ML-GW (G0W0 from r2SCAN) gives Li4Ta3NbO12 in #146 an estimated band gap of 5.6 eV.

ML-HSE06 hybrid DFT gives FeIn2Se2S2 in #160 an estimated band gap of 1.2 eV.

ML-HSE06 hybrid DFT predicts that W2SiO6 in #2 has an estimated band gap of 0.9 eV.

ML-DD-r2SCANH with spin-orbit coupling gives SrCaLu2B2P8 in #7 an estimated band gap of 1.2 eV.

ML-HSE06 hybrid DFT predicts that Zr4AuS8 in P63/mmc has an estimated band gap of 0.0 eV.

ML-HSE06 hybrid DFT gives K2NdP5O15 in #9 (remark: 4f levels left out) an estimated band gap of 7.3 eV.

ML-HSE06 hybrid DFT predicts that Zn4TiGe2SiN8 in P2 has an estimated band gap of 3.8 eV.

ML-HSE06 hybrid DFT predicts that SrAl3(BO3)4 in #155 has an estimated band gap of 0.0 eV.

ML-G0W0 with spin-orbit coupling predicts that Al4Se3 in #58 has an estimated band gap of 1.2 eV.

ML-HSE06+D3 predicts that Ag2HfBr6 in R-3 has an estimated band gap of 3.6 eV.

ML-DD-r2SCANH with spin-orbit coupling predicts that Be2GeS4 in #111 has an estimated band gap of 2.8 eV.

ML-HSE06 hybrid DFT gives LiAcBe3B12H20 in #9 an estimated band gap of 4.4 eV.

ML-HSE06 hybrid DFT predicts that C11H12NO5P in #4 has an estimated band gap of 4.4 eV.

ML-HSE06 hybrid DFT predicts that Tl2Ga3O8 in #12 has an estimated band gap of 0.0 eV.

ML-HSE06 hybrid DFT gives PbNa2SiSe4 in #31 an estimated band gap of 2.5 eV.

ML-DD-r2SCANH with spin-orbit coupling predicts that MgI2·8H2O in #64 has an estimated band gap of 7.0 eV.